Rough figures, taken from calculations and perturbed at random.

For the Mo Σ3(111) CSL boundary with C solute in interstitial void no. 2 (2-fold simulation cell), the approximate DFT (r2SCAN) segregation energy per defect is -1.84 eV.
With the approximate DFT (r2SCAN) functional, the segregation energy per defect for the Σ5(310) grain boundary of W doped interstitially with P at site 3 works out to about -3.46 eV.
For the Cu Σ17(223) GB (configuration 2) with S substituting for Cu at the loose site, approximate DFT (r2SCAN) gives the segregation energy per defect as -0.1 eV.
When the Σ7 (111) Cu twist grain boundary with V_Cu at the roomy site is treated with approximate r²SCAN (Ansatz, relaxing), the segregation energy per defect is about -0.4 eV.
System: the Σ9(221) Cu GB co-doped with C at interstitial positions 1 and 3 and with O and S replacing Cu at the loose and tight sites, respectively; functional: approximate r²SCAN (Ansatz, on a learned potential's structure, coarse mesh); segregation energy per defect: -1.06 eV.
In the approximate DFT (r2SCAN) description of the Cu Σ17(223) GB (configuration 2) with S substituting for Cu at the loose site, the segregation energy per defect is about -0.4 eV.
The entry for a (11-21) grain boundary in Ru with S in hole 1 and S in hole 2 and S for its roomy atom and S for its tight atom records the approximate DFT (r2SCAN) segregation energy per defect as -2.1 eV.
The approximate DFT (r2SCAN) segregation energy per defect for a Σ11(113) iridium grain boundary with silicon occupying interstice 1 and hydrogen replacing the host atom at the tight site is about -0.86 eV.
Entry for the Ru grain boundary on (10-12) with interstitial hole 1 occupied by O: approximate LDA (Quantum ESPRESSO, on a learned potential's structure) segregation energy per defect = about -2.11 eV.
Property: segregation energy per defect; system: the Σ13(134) boundary of Cu with C segregated to both interstitial position 1 and the compact substitutional site; approximate r²SCAN (Ansatz, on a learned potential's structure, mesh ang: 32) value: about -1.24 eV.
Here the segregation energy per defect for a Σ11(113) GB in Rh with substitutional P at the compressed site is given by approximate DFT (r2SCAN) as about -0.3 eV.
Density functional theory with approximate r²SCAN (VASP, on a learned potential's structure, coarse mesh) puts the segregation energy per defect for a Σ19(331) boundary in iridium with phosphorus occupying interstitial position 1 at about -2.18 eV.
Applied to a Σ27(552) grain boundary in W, second form, with F for its roomy atom and H for its tight atom, approximate r²SCAN (Ansatz, on a learned potential's structure, mesh ang: 32, spin orbit: True) gives the segregation energy per defect as about -0.9 eV.
The approximate r²SCAN (Ansatz, on a learned potential's structure, coarse mesh) value of the segregation energy per defect for a Σ11(332) GB in Rh with interstitial C at site 1 is -0.12 eV.
